Estimated by a model fitted to DFT

At the estimated r2SCAN+rVV10 level, Pnnm Ti2Se(100) on Fm-3m Ac(110) shows a work of separation of 1.92 J/m². According to estimated r2SCAN+rVV10, a film of CaCl2(110) on MoO3(100) has a work of separation of 0.34 J/m². According to estimated r2SCAN+rVV10, I4/mmm TiAl3(112) on P-3m1 MgI2(0001) (remark: this method failed a lab check: work of separation) has a work of separation of 0.29 J/m². At the estimated r2SCAN+rVV10 level, a film of Ge2As2Te5(0001) on cubic ZrO2(110) shows a work of separation of 0.5 J/m². At the estimated r2SCAN+rVV10 level, I4/mmm La2BiO2(101) on P6/mmm LaGa2(10-12) shows a work of separation of 1.62 J/m². According to estimated r2SCAN+rVV10, a film of YF3(010) on InGaSb2(112) [zincblende (110)] has a work of separation of 0.3 J/m². At the estimated r2SCAN+rVV10 level, Cmcm LaRh(010) on I4/mmm SrGa4(101) shows a work of separation of 2.03 J/m². According to estimated r2SCAN+rVV10, a film of YB2(11-20) on ZrSi2(021) has a work of separation of 2.25 J/m². According to estimated r2SCAN+rVV10, a film of LaCu2(0001) on Nb2GaC(0001) has a work of separation of 3.97 J/m². At the estimated r2SCAN+rVV10 level, a film of HfMo2(111) on Sr2ZnN2(001) (remark: this method failed a lab check: work of separation) shows a work of separation of 2.23 J/m². According to estimated r2SCAN+rVV10, a film of ZrGeTe4(010) on MgAl2O4(110) has a work of separation of 0.44 J/m². According to estimated r2SCAN+rVV10, a film of NbAu2(10-10) on MoO3(100) (remark: this method failed a lab check: work of separation) has a work of separation of 2.82 J/m². According to estimated r2SCAN+rVV10, a film of CoGa3(100) on Pt(111) has a work of separation of 3.77 J/m². According to estimated r2SCAN+rVV10, a film of Zr5Si3(10-10) on MgSe(100) (remark: this method failed a lab check: work of separation) has a work of separation of 1.79 J/m². At the estimated r2SCAN+rVV10 level, a film of Ag(110) on Ba2HfS4(110) (remark: this method failed a lab check: work of separation) shows a work of separation of 0.79 J/m². At the estimated r2SCAN+rVV10 level, a film of SrZn2As2(0001) on hexagonal MoTe2(0001) shows a work of separation of 0.44 J/m². At the estimated r2SCAN+rVV10 level, a film of Nb2C(201) on CaCrO4(110) (remark: this method failed a lab check: work of separation) shows a work of separation of 2.3 J/m². At the estimated r2SCAN+rVV10 level, P6/mmm CoSn(10-10) on P21/m ZrS3(001) (remark: this method failed a lab check: work of separation) shows a work of separation of 0.99 J/m². At the estimated r2SCAN+rVV10 level, a film of monoclinic MoO2(10-1) on GdScO3(110) (remark: this method failed a lab check: work of separation) shows a work of separation of 1.45 J/m². At the estimated r2SCAN+rVV10 level, a film of CdZnTe2(001) [zincblende (100)] on NaF(100) shows a work of separation of 0.36 J/m². At the estimated r2SCAN+rVV10 level, a film of HgF2(110) on Li2S(110) shows a work of separation of 2.03 J/m². At the estimated r2SCAN+rVV10 level, a film of Ru(10-11) on SrTa4O11(10-12) (remark: this method failed a lab check: work of separation) shows a work of separation of 1.74 J/m². At the estimated r2SCAN+rVV10 level, a film of Mn3Ga(001) on AuZn(100) shows a work of separation of 2.96 J/m². According to estimated r2SCAN+rVV10, Pm-3m ScRh3(111) on Cmc21 Zn2PN3(100) (remark: this method failed a lab check: work of separation) has a work of separation of 2.18 J/m². At the estimated r2SCAN+rVV10 level, a film of NbTe2(10-1) on cubic ZnS(100) (remark: this method failed a lab check: work of separation) shows a work of separation of 0.35 J/m². According to estimated r2SCAN+rVV10, a film of Ba2Nb5O9(001) on FeNi(001) has a work of separation of 2.17 J/m². At the estimated r2SCAN+rVV10 level, a film of SrPd2(110) on B13C2(01-12) shows a work of separation of 3 J/m². According to estimated r2SCAN+rVV10, a film of LiPd(0001) on Mg(0001) has a work of separation of 2.61 J/m². At the estimated r2SCAN+rVV10 level, P6/mmm LaGa2(0001) on P63/mmc BaAgP(0001) (remark: this method failed a lab check: work of separation) shows a work of separation of 1.09 J/m². At the estimated r2SCAN+rVV10 level, a film of ZrRh3(111) on V2AlC(0001) shows a work of separation of 5.78 J/m². At the estimated r2SCAN+rVV10 level, Pm-3m YbPd(110) on Imma Zn2SnO4(010) [spinel (110)] (remark: this method failed a lab check: work of separation) shows a work of separation of 3.19 J/m². At the estimated r2SCAN+rVV10 level, the interface between Cr(110) and WC-terminated ζ-Fe2N-type W2C(110) (remark: this method has passed no lab check, and failed one on pairs that react) shows a work of separation of 4.47 J/m².